AlS [P-62c]
functional: ML-HSE06
predicted band gap: 2.3 eV

a-Ta0.7Zr0.3O2.35 gate dielectric on 4H-SiC
functional: ML-r2SCAN with hybrid band edges
remark: a learned potential made the glass; this method failed a lab check
conduction band discontinuity ΔE_c (positive if higher in Ta0.7Zr0.3O2.35): 0.3 eV

SrNb2O4 [Pbcm], oxygen vacancy (VO)
functional: ML-r2SCAN with HSE06 band edges
remark: further charges may be stable
(0/-1) thermodynamic transition level above the valence band edge: 1.3 eV

amorphous Ge25Te75
functional: ML-HSE06
remark: a learned potential made the glass
predicted bandgap energy with band tails omitted: 1.2 eV

CrMnCo2 [P4/mmm]
functional: ML-r2SCAN
bulk modulus: 144 GPa

a-P0.6Pr0.4O0.91N0.39 gate dielectric on monolayer MoS2
functional: ML-r2SCAN with hybrid band edges
remark: a learned potential made the glass; this method failed a lab check; 4f levels left out
conduction band discontinuity ΔE_c (positive if higher in P0.6Pr0.4O0.91N0.39): 3.0 eV

Zn(0001) contact to monolayer SnS
functional: ML-r2SCAN+rVV10 with HSE06 band edges
remark: this method failed a lab check
n-type Schottky barrier height: 0.9 eV

(001)-oriented TaGa2 surface [Immm]
functional: ML-RPBE
CO adsorption energy (RPBE): -1.1 eV

Dy2Al2Cr4Po2Te7 [Cmc21]
functional: ML-rev-vdW-DF2
remark: 4f levels left out
predicted band gap: 0.0 eV

Be2(BO3)(NO3) [P21]
functional: ML-r2SCAN
E_f: -1.9 eV/atom

SiC [F-43m], tellurium substituting for carbon (TeC)
functional: ML-r2SCAN
remark: further charges may be stable
(0/-1) thermodynamic transition level above the valence band edge: 2.7 eV

AuAl2/SiGe(110)
functional: ML-r2SCAN
energy per unit interface area: 1.0 J/m^2

Ca2CoInC [P-421m]
functional: ML-r2SCAN
plasma frequency ω_p: 3.1 eV

Ba2Co(BO3)2 [C2/m]
functional: ML-PBEsol+U
static ε_r: 13

MgHg2P2 [P-3m1]
functional: ML-SCAN
E_f: -0.1 eV/atom

Li3Sn2Cl8 [P-1]
functional: ML-r2SCAN+rVV10
hole effective mass: 3.0 m_0

Co0.41Ni0.34Si0.14B0.11 glass
functional: ML-r2SCAN
remark: a learned potential made the glass
density: 8.0 g/cc

(10-11)-oriented NBe2 surface [P6/mmm]
functional: ML-PBEsol
WF: 3.6 eV

Zr2H3Sn [Fmmm]
functional: ML-r2SCAN
predicted band gap: 0.0 eV

SiBOxNy glass (Si:B = 89:11, O:N = 15:85)
functional: ML-r2SCAN+rVV10
remark: a learned potential made the glass
energy of formation: -1.3 eV/atom

Tl2BaUSe4 [P2/m]
functional: ML-r2SCAN+rVV10
E_f: -1.4 eV/atom

RbLuTe2 [R-3m]
functional: ML-r2SCAN
ion-clamped dielectric constant (r²SCAN): 5.8

As0.22Te0.57Se0.21 glass
functional: an ML model of a learned potential
density: 5.3 g/cc

Cu2H24C33S3N14 [Ama2]
functional: ML-HSE06
predicted band gap: 2.5 eV

amorphous Al61Sb39 oxynitride with 15% N
functional: ML-HSE06
remark: a learned potential made the glass
predicted band gap including tail states: 3.4 eV

Ra3SrLa8H32 [Cc]
functional: ML-r2SCAN
E_f: -0.6 eV/atom

CrSe2 [P-3m1]
functional: ML-r2SCAN+rVV10
predicted band gap: 0.0 eV

MgCd3Te4 [I-42m], chromium substituting for cadmium (CrCd)
functional: ML-r2SCAN+rVV10 with HSE06 band edges
remark: further charges may be stable
(0/-1) thermodynamic transition level above the valence band edge: 1.5 eV

ZrZn/CdZnTe2(110)
functional: ML-r2SCAN with HSE06 band edges
remark: this method failed a lab check
n-type Schottky barrier height: 0.4 eV

MoNi3 on CdS(10-10)
functional: ML-r2SCAN
energy per unit interface area: 1.1 J/m^2

In [I4/mmm], dilute Mn solute
functional: ML-r2SCAN
dissolution energy from the elemental solute: 0.4 eV

Ca16Mn12NiRh2O41 [C2/c]
functional: ML-HSE06
predicted band gap: 1.3 eV